## LuVSe₃O₁₀ (space group Pcca, orthorhombic)
ML-r²SCAN results
highest longitudinal phonon frequency at gamma: 952 cm-1

## Be₄TeO₂S (space group I4̄2m, tetragonal)
ML-r2SCAN+rVV10 results
highest longitudinal phonon frequency at gamma: 822 cm-1

## Ca₂TeS (space group R3̄m, rhombohedral)
ML-r2SCAN+rVV10 results
highest longitudinal phonon frequency at gamma: 300 cm-1

## ZnHfTiO₅ (space group Pmma, orthorhombic)
ML-r²SCAN results
highest longitudinal phonon frequency at gamma: 890 cm-1

## BiZn₂PO₆ (space group R3, rhombohedral)
ML-r²SCAN results
highest longitudinal phonon frequency at gamma: 979 cm-1

## Y₂MnZnAs₂O₂ (space group P4̄m2, tetragonal)
ML-r²SCAN results
highest longitudinal phonon frequency at gamma: 563 cm-1

## CuMgPtO₄ (space group P1, triclinic)
ML-r²SCAN results
highest longitudinal phonon frequency at gamma: 691 cm-1

## La₃Au₃Bi₄ (space group I4̄3d, cubic)
ML-r2SCAN+rVV10 results
highest longitudinal phonon frequency at gamma: 136 cm-1

## NH₄Ni(HCO₂)Br₂ (space group C2/c, monoclinic)
ML-r2SCAN+U+rVV10 results
highest longitudinal phonon frequency at gamma: 3559 cm-1

## BaCaAgBi (space group F4̄3m, cubic)
ML-r2SCAN+rVV10 results
highest longitudinal phonon frequency at gamma: 143 cm-1

## Cs₃Ho₂C₆N₁₇ (space group Pna2₁, orthorhombic)
ML-r²SCAN results
highest longitudinal phonon frequency at gamma: 2295 cm-1

## Ba₆TeSe₅ (space group C2/m, monoclinic)
ML-r2SCAN+rVV10 results
highest longitudinal phonon frequency at gamma: 165 cm-1